Estimated by a model fitted to DFT

## P-62m Pt2Ge(11-21) on Pm-3m HfIr3(111)
ML-predicted r2SCAN+rVV10 results
separation work: 3.85 J/m^2

## C2 Ni5Ge3(100)/P4_2/mnm IrO2(100) stack
ML-predicted r2SCAN+rVV10 results
separation work: 2.75 J/m^2

## Pm-3m LaCd(100)/Cmce Bi2TeO6(010) stack
ML-predicted r2SCAN+rVV10 results
remark: this method failed a lab check: work of separation
separation work: 6.65 J/m^2

## Cmcm YGe(010)/I4mm Pb2ZrTiO6(110) [perovskite (100)] stack
ML-predicted r2SCAN+rVV10 results
remark: this method failed a lab check: work of separation
separation work: 2.76 J/m^2